Estimated by a model fitted to DFT

estimated HSE06 run on GaN, V_Ga-mediated W_Ga diffusion, q=0 finished: migration barrier = 3.08 eV
estimated r2SCAN run on ZnTe, V_Zn-mediated As_Zn diffusion, q=+1 finished: migration barrier = 1.98 eV
surrogate HSE06 run on monoclinic ZrO2 (space group P2_1/c, #14), interstitial Mn (Mn_i) diffusion, q=+1 finished: migration barrier = 2.77 eV
ML-estimated r2SCAN run on Ru, V_Ru-mediated Hf_Ru diffusion finished: migration barrier = 2.53 eV
surrogate HSE06 run on Si (space group Fd-3m), Br migration by the interstitial mechanism, diamond-cubic, charge +3 finished: migration barrier = 2.05 eV
ML-HSE06 run on garnet Y3Al5O12 (space group Ia-3d, #230), interstitial In (In_i) diffusion, q=+1 finished: migration barrier = 0.67 eV
ML-r2SCAN run on orthorhombic NiSi (space group Pnma, #62), V_Si-mediated W_Si diffusion finished: migration barrier = 1.86 eV
estimated r2SCAN run on tetragonal SrTiO3 (space group I4/mcm, #140), interstitial Al (Al_i) diffusion, q=+3 finished: migration barrier = 0.89 eV
surrogate HSE06 run on α-quartz SiO2 (space group P3_221, #154), interstitial Cu (Cu_i) diffusion, q=+2 finished: migration barrier = 0.21 eV
ML-predicted HSE06 run on SiC (space group F-43m), Cr migration by the vacancy mechanism, 3C, on C's site, paired with a vacancy of C, charge +1 finished: migration barrier = 5.64 eV
ML-r2SCAN run on Rh, V_Rh-mediated F_Rh diffusion finished: migration barrier = 0.98 eV
ML-r2SCAN run on corundum Al2O3 (space group R-3c, #167), V_O-mediated Br_O diffusion, q=+3 finished: migration barrier = 2.43 eV
ML-r2SCAN run on Au (space group Fm-3m), Se migration by the vacancy mechanism, fcc, on Au's site, paired with a vacancy of Au finished: migration barrier = 0.45 eV
ML-estimated r2SCAN run on ZnS (space group F-43m), Lu migration by the vacancy mechanism, zinc-blende, on Zn's site, paired with a vacancy of Zn, charge -1 finished: migration barrier = 1.65 eV
surrogate r2SCAN run on ordered crystalline InGaZnO4 (space group P2/m, #10), interstitial vanadium diffusion, q=+2 finished: migration barrier = 1.2 eV
ML-predicted r2SCAN run on zinc-blende BAs (space group F-43m, #216), interstitial Pd (Pd_i) diffusion, q=+1 finished: migration barrier = 1.1 eV
ML-r2SCAN run on bulk 2H-WS2 (space group P6_3/mmc, #194), interstitial Mo (Mo_i) diffusion, q=+2 finished: migration barrier = 1.2 eV
ML-predicted r2SCAN run on Sc2O3 (space group Ia-3), F migration by the interstitial mechanism, bixbyite, charge -1 finished: migration barrier = 1.68 eV
ML-predicted HSE06 run on ZnSe, V_Zn-mediated Ta_Zn diffusion, q=-2 finished: migration barrier = 1.64 eV
estimated r2SCAN run on InGaAs2 (space group P-4m2), H migration by the interstitial mechanism, ordered zinc-blende, charge -1 finished: migration barrier = 0.72 eV
estimated r2SCAN run on diamond-cubic C (space group Fd-3m, #227), interstitial Fe (Fe_i) diffusion, q=+2 finished: migration barrier = 2.76 eV
ML-predicted r2SCAN run on Nb, V_Nb-mediated Ge_Nb diffusion finished: migration barrier = 0.99 eV
ML-estimated HSE06 run on polar orthorhombic HfO2 (space group Pca2_1, #29), interstitial Cr (Cr_i) diffusion, q=+2 finished: migration barrier = 2.9 eV
ML-r2SCAN run on rock-salt TiC (space group Fm-3m, #225), V_C-mediated As_C diffusion finished: migration barrier = 4.59 eV
ML-estimated r2SCAN run on bixbyite In2O3 (space group Ia-3, #206), interstitial Pd (Pd_i) diffusion, q=+1 finished: migration barrier = 0.54 eV
ML-predicted HSE06 run on GaP, V_Ga-mediated Be_Ga diffusion, q=-4 finished: migration barrier = 2.02 eV
ML-estimated r2SCAN run on rutile SnO2 (space group P4_2/mnm, #136), interstitial Re (Re_i) diffusion, q=+2 finished: migration barrier = 1.55 eV
ML-predicted r2SCAN run on fluorite-type NiSi2 (space group Fm-3m, #225), V_Si-mediated Cu_Si diffusion finished: migration barrier = 1.76 eV
estimated r2SCAN run on fluorite-type CaF2 (space group Fm-3m, #225), interstitial Sn (Sn_i) diffusion, q=+4 finished: migration barrier = 2.8 eV